ML-DFT (r2SCAN) predicts that CaSm2Si2 in P4/mbm, No. 127 has a B/G of 1.36.
ML-r2SCAN+rVV10 gives Cs3PrTe4 in Cmmm, No. 65 a B/G of 1.86.
ML-DFT (r2SCAN) predicts that YZrFe6Ga4 in Pmmm has a B/G of 1.81.
ML-DFT (r2SCAN) predicts that SrGeN2 in I-42d, No. 122 has a B/G of 2.21.
ML-r2SCAN+rVV10 gives FrClF in I4/mmm a B/G of 2.84.
ML-DFT (r2SCAN) predicts that LaVScSe3 in P2_1/m, No. 11 has a B/G of 1.74.
ML-r2SCAN+rVV10 predicts that Gd5Co2O2 in Ima2, No. 46 has a B/G of 2.44.
ML-DFT (r2SCAN) gives Ti2Pd2Zn in Immm, No. 71 a B/G of 3.44.